Machine-learning estimates, not calculations

ML-r2SCAN+rVV10 predicts that Pm-3m HfIr3(110) on C2/m Sr2Ru3O10(10-1) has an ideal work of separation (W_sep) of 4.29 J/m^2.
ML-r2SCAN+rVV10 gives the CsCl-type ThTe (110)/TiO₂ (112) [I4₁/amd] interface (remark: this method failed a lab check: work of separation) an ideal work of separation (W_sep) of 1.74 J/m^2.
ML-r2SCAN+rVV10 predicts that the monoclinic HfSe₃ (001)/monoclinic Cu₂GeS₃ (010) interface has an ideal work of separation (W_sep) of 0.38 J/m^2.
ML-r2SCAN+rVV10 predicts that the tetragonal NbAs (101)/cubic LaPd₃ (111) interface has an ideal work of separation (W_sep) of 2.19 J/m^2.